crystal, space group, case, functional, remark, result
Co3Pd5, P4/mmm, -, ML-r2SCAN, -, bulk modulus B0 186 GPa
Zn2Be3MgTe6, "C2, monoclinic", -, ML-r2SCAN+rVV10, without LO-TO splitting, highest-frequency Γ mode without LO–TO splitting 463 cm-1
Ag(100) (Fm-3m) deposited on MnTiO3(01-12) (R-3), -, -, ML-r2SCAN+rVV10 with HSE06 band edges, this method failed a lab check, n-type SBH 1.21 eV
Rh2Ni3, "P-1, triclinic", (101)-oriented surface, ML-r2SCAN, -, E_vac − EF 4.80 eV
Pu2O2(CN2), P-3m1, -, ML-r2SCAN, -, ΔEf -2.08 eV atom⁻¹
SnY2BaSe6, "Ima2, orthorhombic", -, "ML-r2SCAN+rVV10, without spin-orbit coupling, averaged at 300 K, over all directions", -, mean hole effective mass mh* 0.86 m₀
La2Rh3C2, P63/mmc, (11-20) surface, ML-r2SCAN, -, E_vac − EF 3.09 eV
Ni(CO3)(O2), P1, -, ML-r2SCAN+U+rVV10, -, bulk modulus B0 34.6 GPa